These calculated values have been blurred a little, so none is exact

monoclinic HfO2 (P21/c), Lu on Hf's site next to S on O's site
functional: approximate HSE
remark: a level of Lu_Hf–S_O may be missing
transition level above valence band (+3/+1): 1.54 eV

3C-silicon carbide, Cu(i) migration, singly positive
functional: approximate r²SCAN
migration barrier (in all three dimensions): 1.58 eV

alpha-Al2O3 (R-3c), La on Al's site next to Ti on Al's site
functional: approximate HSE
binding energy (positive if they attract) (La_Al(+1) + Ti_Al(+1) → La_Al–Ti_Al(+2)): -0.27 eV

2H-aluminum nitride, Ga(Al)–N(i) pair
functional: approximate HSE
transition level above valence band (+3/+2): 0.13 eV

diamond cubic silicon, S(Si)–Sn(Si) pair
functional: approximate HSE
binding energy (positive if they attract) (S_Si(0) + Sn_Si(0) → S_Si–Sn_Si(0)): 0.47 eV

quartz (silicon dioxide) (P3_221), Al(Si)–Hf(Si) pair
functional: approximate HSE
binding energy (positive if they attract) (Al_Si(0) + Hf_Si(0) → Al_Si–Hf_Si(0)): 0.26 eV

beta-Ga2O3 (C2/m), Li on Ga's site next to interstitial H
functional: approximate HSE
transition level below conduction band (+1/0): 3.41 eV